ML-r²SCAN predicts that a neutral vacant C site in tetragonal La2V3C6 (I4/mmm) (carbon-rich environment) has a formation energy of 0.46 eV.